Values estimated by a neural network.

Task: estimate the ML-r²SCAN+U result for Co₄HfNaCs₇F₂₄ [P-31c].
Answer: estimated energy gap 2.87 eV

Q: What does ML-r²SCAN give for PdPb₁₅O₄F₂₄(010) surface [Cm]?
A: The specific surface energy is 0.33 J/m^2.

Task: estimate the ML-r²SCAN+rVV10 result for Fm-3m KF(100) on P63mc ZnO(10-10) (remark: this method failed a lab check).
Answer: work of separation 0.73 J/m^2

Q: What does ML-HSE06 + SOC give for the interface of AlAs₀.₄₃₇₅Sb₀.₅₆₂₅ with InAs₀.₈₁₂₅P₀.₁₈₇₅, (001) orientation, at the in-plane lattice constant of InP (remark: this method failed a lab check)?
A: The valence-band offset (AlAs₀.₄₃₇₅Sb₀.₅₆₂₅ minus InAs₀.₈₁₂₅P₀.₁₈₇₅) is 0.01 eV.